Estimates, from a fitted model

Table. ML-estimated highest optical phonon frequency [THz].
Cs$_{6}$Tl$_{3}$Fe$_{5}$I$_{18}$Cl$_{5}$ 7.25
NH$_{4}$PO$_{4}$ 106
Pd$_{0.25}$Pt$_{0.75}$S$_{2}$ 10.8
C2/m SnCd$_{0.4}$Mn$_{1.6}$Cl$_{6}$ 8.41
P2$_{1}$/m Na$_{2}$AgH$_{3}$O$_{3}$ 87.8
ZnBi2O4 18.8
P2$_{1}$/c K$_{1.75}$Li$_{0.25}$SeO$_{3}$ 24.6
Au$_{2}$S$_{3}$ 12.3
Cs6SmCd3Cl15 8.77
RbRhC$_{2}$ 56.0
KHf$_{4}$Ta$_{3}$O$_{16}$ 26.3
Al$_{0.89}$Ga$_{0.11}$P 13.8
Cs2B2Se5 27.1
Ca$_{2}$In$_{5}$P$_{5}$ 9.04
Ca$_{4}$SnN$_{4}$ 19.6
Cmcm AgV$_{2}$O$_{5}$ 28.5